Machine-learning estimates, not calculations

Calculations on ZrIr3(111) [Pm-3m] deposited on CoPt(100) [P4/mmm] with ML-predicted r2SCAN+rVV10 yield an interface separation energy of 4.27 J m⁻². With ML-predicted r2SCAN+rVV10, we obtain for the Al(001)/CaSnO3(001) (orthorhombic perovskite structure) interface (remark: this method failed a lab check: a work of adhesion's change between two substrates) a work of interfacial separation per unit area of 2.5 J m⁻². With ML-predicted r2SCAN+rVV10, we obtain for Pm-3m TmIn3(111) on F-43m GaN(111)A (remark: this method failed a lab check: work of separation) an interface separation energy of 3.07 J m⁻². Calculations on RuAl2(001) [Fddd] deposited on Ge2As2Te5(0001) [P-3m1] with ML-predicted r2SCAN+rVV10 yield an interface separation energy of 1.26 J m⁻². Calculations on Nb3Ge(100) [Pm-3n] deposited on Bi3Se4(0001) [R-3m] with ML-predicted r2SCAN+rVV10 yield an interface separation energy of 2.77 J m⁻². Calculations on P42/m La2Pd2O5(100) on Fm-3m CeO2(111) with ML-predicted r2SCAN+rVV10 yield an interface separation energy of 1.1 J m⁻². With ML-predicted r2SCAN+rVV10, we obtain for Pm-3m HfRu(100) on P-6m2 LiPd(0001) an interface separation energy of 4.55 J m⁻². With ML-predicted r2SCAN+rVV10, we obtain for I4/mmm In(001) on Fm-3m NbC(100) an interface separation energy of 1.21 J m⁻². Calculations on TiGa3(101) [I4/mmm] deposited on ThN(100) [Fm-3m] with ML-predicted r2SCAN+rVV10 yield an interface separation energy of 1.85 J m⁻². Calculations on the Tl(0001)/C-terminated WC(0001) (tungsten carbide structure) interface with ML-predicted r2SCAN+rVV10 (remark: this method has passed no lab check, and failed one on pairs that react) yield a work of interfacial separation per unit area of 2.02 J m⁻². With ML-predicted r2SCAN+rVV10, we obtain for ZrO2(110) [Pca21] deposited on KI(110) [Fm-3m] an interface separation energy of 0.68 J m⁻². Calculations on Be(0001) [P63/mmc] deposited on Ta2Si(101) [I4/mcm] with ML-predicted r2SCAN+rVV10 yield an interface separation energy of 3.65 J m⁻². With ML-predicted r2SCAN+rVV10, we obtain for the Tl(0001)/Al-terminated Ta2AlC(0001) (211 MAX structure) interface (remark: this method has passed no lab check, and failed one on pairs that react) a work of interfacial separation per unit area of 1.48 J m⁻². Calculations on P-6m2 TaN(11-20) on Pnnm NiSb2(010) with ML-predicted r2SCAN+rVV10 yield an interface separation energy of 2.55 J m⁻². With ML-predicted r2SCAN+rVV10, we obtain for Pb(100) [Fm-3m] deposited on NaBr(100) [Fm-3m] (remark: this method failed a lab check: work of separation) an interface separation energy of 0.27 J m⁻². Calculations on Cu3Au(111) [Pm-3m] deposited on ZnTiO3(0001) [R-3] with ML-predicted r2SCAN+rVV10 (remark: this method failed a lab check: work of separation) yield an interface separation energy of 1.1 J m⁻².